Neural-network predictions for known or invented materials:

Calculations on the Pb(001)/CaTiO3(100) interface with ML-r2SCAN+rVV10 with HSE06 band edges yield an n-type SBH of 0.23 eV.
Calculations on the Tl(0001)/ZnAl2O4(001) interface with ML-r2SCAN+rVV10 with HSE06 band edges yield an n-type SBH of 2.06 eV.
With ML-r2SCAN+rVV10 with HSE06 band edges, we obtain for the Ti(0001)/WO3(−101) interface an n-type SBH of 0.00 eV.
With ML-r2SCAN+rVV10 with HSE06 band edges, we obtain for the Bi(0001)/SrO(110) interface an n-type SBH of 1.74 eV.
With ML-r2SCAN+rVV10 with HSE06 band edges, we obtain for the Y(0001)/LiCl(001) interface an n-type SBH of 2.38 eV.
Calculations on Ag(111) on NaTaO3(010) (orthorhombic perovskite structure) with ML-r2SCAN+rVV10 with HSE06 band edges yield an n-type SBH of 0.78 eV.
Calculations on the Au(111)/ThO2(110) interface with ML-r2SCAN+rVV10 with HSE06 band edges yield an n-type SBH of 4.31 eV.
Calculations on the Ta(110)/LaPO4(010) interface with ML-r2SCAN+rVV10 with HSE06 band edges yield an n-type SBH of 2.89 eV.
Calculations on Fe(110) on C(111) (diamond structure) with ML-r2SCAN+rVV10 with HSE06 band edges yield an n-type SBH of 3.90 eV.
With ML-r2SCAN+rVV10 with HSE06 band edges, we obtain for the Sr(111)/Sn-terminated CaSnO3(010) interface an n-type SBH of 0.25 eV.
With ML-r2SCAN+rVV10 with HSE06 band edges, we obtain for the NiAl(110)/Ta2O5(111) interface an n-type SBH of 0.85 eV.
With ML-r2SCAN+rVV10 with HSE06 band edges, we obtain for W(110) on Bi2O3(010) (bismite structure) an n-type SBH of 1.04 eV.